Surrogate-model predictions

Crystal  Method  Remark  Result
F-43m SiC(110) on Pmn21 Ag3PSe4(010)  ML-predicted r2SCAN+rVV10  -  separation work 1.25 J/m^2
Nb3Te(110) (Pm-3n)/Tm2O3(110) (Ia-3)  ML-predicted r2SCAN+rVV10  this method failed a lab check: work of separation  separation work 2.6 J/m^2
BaMoO3(111) (Pm-3m)/GaSe(0001) (P63/mmc)  ML-predicted r2SCAN+rVV10  this method failed a lab check: work of separation  separation work 0.81 J/m^2
HfSi(210) (Pnma)/HfTe2(0001) (P-3m1)  ML-predicted r2SCAN+rVV10  -  separation work 0.61 J/m^2
ScSb(100) (Fm-3m)/KF(100) (Fm-3m)  ML-predicted r2SCAN+rVV10  this method failed a lab check: work of separation  separation work 0.36 J/m^2
LaSb(100) (Fm-3m)/AlF3(10-14) (R-3c)  ML-predicted r2SCAN+rVV10  this method failed a lab check: work of separation  separation work 0.74 J/m^2
Fm-3m Ir(110) on Fdd2 TiP2S6(100)  ML-predicted r2SCAN+rVV10  this method failed a lab check: work of separation  separation work 1.81 J/m^2
Zr(0001) in contact with Ti5Si3(10−10)  ML-predicted r2SCAN+rVV10  this method has passed no lab check, and failed one on pairs that react  ideal work of separation (W_sep) 3.82 J/m^2